Na2FeC2O6 [P21/c] by ML-HSE06 => predicted band gap 4.01 eV
Mo2SiSe4S2 [P-3m1] by ML-GW (G0W0 from r2SCAN) => predicted band gap 1.03 eV
molybdenum triselenide (MoSe3) [C2] by ML-HSE06 => predicted band gap 1.49 eV
Nb3TaLiKO11 [P1] by ML-HSE06 => predicted band gap 4.21 eV
C12H9GdIn2O8 [Cc] by ML-HSE06 => predicted band gap 4.14 eV
PuBaK2O6 [P21/c] by ML-HSE06 => predicted band gap 2.61 eV
PbZr6S8 [R-3] by ML-HSE06 => predicted band gap 0.00 eV
GeSb2S4 [C2] by ML-DD-r2SCANH with spin-orbit coupling => predicted band gap 1.55 eV
Mn5GeBr12 [C2/m] by ML-HSE06 => predicted band gap 3.72 eV
Ta6CaFrCl18 [P-31c] by ML-HSE06 => predicted band gap 0.39 eV
Ti4V2N3S3 [C2/c] by ML-HSE06 => predicted band gap 0.00 eV
HgNi3Te6O16 [C2/c] by an ML model of an optimally tuned hybrid with spin-orbit coupling => predicted band gap 4.21 eV
AlCa3Li4PN6 [P2/m] by ML-evGW0 => predicted band gap 4.16 eV
Ca3SrRb4F12 [P-1] by ML-HSE06 => predicted band gap 8.49 eV
ZnSn5(CO4)6 [R3] by ML-HSE06 => predicted band gap 4.17 eV
Ni6LiO15 [Pmc21] by ML-HSE06 => predicted band gap 0.19 eV
ZnMnTi2Sr5O12 [P-1] by ML-HSE06 => predicted band gap 3.22 eV
MnNi4Ag5O10 [C2/c] by ML-HSE06 => predicted band gap 0.10 eV
C19H14NP [P-1] by ML-HSE06 => predicted band gap 3.67 eV
WAl2TiSe2S5 [Pmn21] by ML-HSE06 => predicted band gap 0.95 eV
ScBiS2 [P21/m] by ML-HSE06 => predicted band gap 0.00 eV
LiRb2Ge3As [P213] by ML-HSE06 => predicted band gap 2.05 eV
As2TeSeS [Cc] by ML-HSE06 => predicted band gap 1.31 eV
magnesium metavanadate (MgV2O6) [Cmce] by ML-DD-RSH-CAM with spin-orbit coupling => predicted band gap 6.19 eV